Machine-learning estimates, not calculations

formula & theory & remark & result \\
\hline
VIr3(111) on top of Ta2N(0001) & estimated r2SCAN+rVV10 & - & interface separation energy 6.2 J m-2 \\
CsS(011) on top of ZnSnSb2(101) & estimated r2SCAN+rVV10 & - & interface separation energy 0.41 J m-2 \\
SrHfO3(010) on top of SrBi2Ta2O9(100) & estimated r2SCAN+rVV10 & - & interface separation energy 1.96 J m-2 \\
SrPd2(100) on top of KMgF3(110) & estimated r2SCAN+rVV10 & this method failed a lab check: work of separation & interface separation energy 0.72 J m-2 \\
Ti(0001) on top of Nb-ended 211 MAX-structured Nb2AlC(0001) & estimated r2SCAN+rVV10 & this method has passed no lab check, and failed one on pairs that react & work of interfacial separation per unit area 4.88 J m-2 \\
Fm-3m Ir2P(110) on Fm-3m Rb2O(110) & estimated r2SCAN+rVV10 & this method failed a lab check: work of separation & interface separation energy 1.24 J m-2 \\